Estimates, from a fitted model

ML-estimated ionization energy [eV]:
AlCd2Cl9K2, 8.20
CdSb2Si, 5.02
CH5N2AlCl3, 7.28
Ag3As3Mn2S14Sb4, 5.54
ZnFeSeF, 5.54
CH6OInBr3, 6.66
MgGeP2 (magnesium germanium diphosphide), 5.72
GeH2 (germanium dihydride), 6.90
MnSb4P8, 4.98
Ag3Bi0.3In0.7S3, 5.58
Zn0.47Sn1.53N2, 5.13
AlCs3F6Mn2Se2, 4.40
BrH8I3N4S2Zn2, 6.39
Hg0.94Cd0.06Br, 6.68
Ba3Mg3InP5, 3.93
Ge5H4K5NS17Zn4, 6.27
As2Cs3I9, 5.75
GeO, 5.73
Cl3RbTe, 6.32
CdCl2H8I2P2, 6.45
LaO3, 5.61
As0.81P0.19, 5.10
Ge2S3, 6.18
Br3SrTl, 6.88
AgBrCl4Cs2Hg, 6.81
Sn2.85In0.15N4, 5.76
Ba0.9Eu0.1Zn2P2, 4.30
CH5N2GeCl3, 7.39
As2TeZn2, 5.49
Al0.49Ga0.51As, 5.72
CdCsN3S3Ti3, 4.67
CaP2Sn, 5.13